Estimates from a network trained on simulations

ML-r²SCAN+rVV10 run on PaHOSe (space group R3m) finished: effective hole mass = 1.1 m_e
ML-r²SCAN with HSE06 band edges run on HgNa2F6 (space group Pnnm), fluorine vacancy (V_F) (remark: further charges may be stable) finished: E(0/-1) - E_VBM = 2.9 eV
ML-HSE06 + SOC run on In0.1875Al0.6875Ga0.125N/Al0.4375Ga0.5625N on GaN(0001) (remark: this method failed a lab check) finished: hole barrier from In0.1875Al0.6875Ga0.125N into Al0.4375Ga0.5625N = 0.0 eV
ML-r²SCAN+rVV10 with HSE06 band edges run on Pnnm CuSe2(010) on P4mm PbTiO3(100), fit 2 (remark: this method failed a lab check) finished: n-SBH = 2.2 eV